Dy on ZnO(10-10)
functional: ML-r²SCAN
interface energy: -7.10 J/m²

ordered InTe0.5S2.5 (space group P-1), S hopping between interstitial positions, path: the easiest
functional: ML-r2SCAN+rVV10 on a learned potential's paths
migration barrier: 0.76 eV

Mg6ZnFeO8 (space group P4/mmm), (110) face, from the bulk band edges
functional: ML-r²SCAN
ionization energy: 3.23 eV

TiTaSnB (space group P-3m1)
functional: ML-r²SCAN
plasma frequency: 3.75 eV